crystal & space group & theory & result \\
\hline
TiGeAs & #193 & ML-r2SCAN, quasi-harmonic to first order & direction-averaged linear expansion coefficient α_L(300 K) computed with the r2SCAN functional 11.7 ppm/°C \\
Sr2RhAu3Ga4 & #115 & ML-r2SCAN meta-GGA & average linear thermal expansivity at T = 300 K 15.3 ppm/°C \\
Y3BiO6 & #36 & ML-r2SCAN meta-GGA & average linear thermal expansivity at T = 300 K 9.2 ppm/°C \\
HfMgZr3N6 & #11 & ML-r2SCAN, quasi-harmonic to first order & direction-averaged linear expansion coefficient α_L(300 K) computed with the r2SCAN functional 8.2 ppm/°C \\
Cu2ZnTiSe4 & I-42m & ML-r2SCAN, quasi-harmonic to first order & direction-averaged linear expansion coefficient α_L(300 K) computed with the r2SCAN functional 7.9 ppm/°C \\
CoNi4 & #166 & ML-r2SCAN meta-GGA & average linear thermal expansivity at T = 300 K 11.2 ppm/°C \\
Li3YSc2TiS8 & P1 & ML-r2SCAN+rVV10, quasi-harmonic to first order & direction-averaged linear expansion coefficient α_L(300 K) computed with the r2SCAN functional 18.8 ppm/°C \\
PdMnCoS4 & #74 & ML-r2SCAN, quasi-harmonic to first order & direction-averaged linear expansion coefficient α_L(300 K) computed with the r2SCAN functional 9.1 ppm/°C \\
Ba4Rh6O19 & #197 & ML-r2SCAN, quasi-harmonic to first order & direction-averaged linear expansion coefficient α_L(300 K) computed with the r2SCAN functional 8.6 ppm/°C \\
Nb3Fe6Ag15Sn2Pd18 & Amm2 & ML-r2SCAN, quasi-harmonic to first order & direction-averaged linear expansion coefficient α_L(300 K) computed with the r2SCAN functional 14.4 ppm/°C \\
YTcB4 & #55 & ML-r2SCAN, quasi-harmonic to first order & direction-averaged linear expansion coefficient α_L(300 K) computed with the r2SCAN functional 5.6 ppm/°C \\
ordered LaIn0.5Ga0.5Sn3 & #123 & ML-r2SCAN meta-GGA & average linear thermal expansivity at T = 300 K 19.2 ppm/°C \\
Ba3AlP3 & Cmce & ML-r2SCAN, quasi-harmonic to first order & direction-averaged linear expansion coefficient α_L(300 K) computed with the r2SCAN functional 13.7 ppm/°C \\
Sr2CaAl6Si3 & #8 & ML-r2SCAN, quasi-harmonic to first order & direction-averaged linear expansion coefficient α_L(300 K) computed with the r2SCAN functional 14.4 ppm/°C \\
Ba2Hf4Si2N5 & Fmmm & ML-r2SCAN meta-GGA & average linear thermal expansivity at T = 300 K 7.5 ppm/°C \\
TaNbSnC & R-3m & ML-r2SCAN meta-GGA & average linear thermal expansivity at T = 300 K 7.6 ppm/°C \\